A fitted model's guesses for known or invented materials (not calculations)

When a-Sc<sub>0.56</sub>Y<sub>0.28</sub>Si<sub>0.16</sub>O<sub>0.998</sub>N<sub>0.388</sub> is calculated with ML-r2SCAN+rVV10 (remark: a learned potential made the glass), the Young modulus is 128 GPa.
We ran ML-r2SCAN+rVV10 on a-As<sub>23</sub>Sb<sub>36</sub>Te<sub>41</sub> (remark: a learned potential made the glass) and found that its Young modulus is 23.5 GPa.
When a-Sn<sub>28</sub>As<sub>30</sub>Te<sub>42</sub> is calculated with ML-r2SCAN+rVV10 (remark: a learned potential made the glass), the Young modulus is 25.4 GPa.
When a-Ag<sub>15</sub>Te<sub>39</sub>Se<sub>46</sub> is calculated with ML-r2SCAN+rVV10 (remark: a learned potential made the glass), the Young modulus is 24.2 GPa.
We ran ML-r2SCAN+rVV10 on amorphous Mn82B9Al9 oxide (remark: a learned potential made the glass) and found that its Young modulus is 51.8 GPa.
We ran ML-r2SCAN+rVV10 on a-Si<sub>0.71</sub>Al<sub>0.29</sub>O<sub>0.237</sub>N<sub>1.079</sub> (remark: a learned potential made the glass) and found that its Young modulus is 227 GPa.
When a-Ga<sub>0.87</sub>La<sub>0.13</sub>O<sub>0.719</sub>N<sub>0.521</sub> is calculated with ML-r2SCAN+rVV10 (remark: a learned potential made the glass), the Young modulus is 118 GPa.
We ran ML-r²SCAN on Co<sub>44</sub>Fe<sub>37</sub>B<sub>19</sub> amorphous alloy (remark: a learned potential made the glass; the modulus is about 15% above a fully relaxed glass's) and found that its Young modulus is 177 GPa.
When amorphous 64ZrO<sub>2</sub>·24MgO·12HfO<sub>2</sub> is calculated with ML-r2SCAN+rVV10 (remark: a learned potential made the glass), the Young modulus is 139 GPa.
When amorphous La36Hf33Nb31 oxide is calculated with ML-r2SCAN+rVV10 (remark: a learned potential made the glass), the Young modulus is 95 GPa.
We ran ML-r2SCAN+rVV10 on amorphous Al50Ti38Mg12 oxide (remark: a learned potential made the glass) and found that its Young modulus is 137 GPa.
When Zr<sub>59</sub>Mg<sub>21</sub>P<sub>20</sub> amorphous alloy is calculated with ML-r²SCAN (remark: a learned potential made the glass; the modulus is about 15% above a fully relaxed glass's), the Young modulus is 95 GPa.
We ran ML-r2SCAN+rVV10 on amorphous Si53La38Al9 oxide (remark: a learned potential made the glass) and found that its Young modulus is 76 GPa.
We ran ML-r2SCAN+rVV10 on a-Ta<sub>43</sub>Ge<sub>41</sub>Se<sub>16</sub> (remark: a learned potential made the glass) and found that its Young modulus is 100 GPa.
We ran ML-r2SCAN+rVV10 on amorphous Zn69Mg27La4 oxide (remark: a learned potential made the glass) and found that its Young modulus is 94 GPa.
When Fe<sub>52</sub>Co<sub>36</sub>B<sub>12</sub> amorphous alloy is calculated with ML-r²SCAN (remark: a learned potential made the glass; the modulus is about 15% above a fully relaxed glass's), the Young modulus is 163 GPa.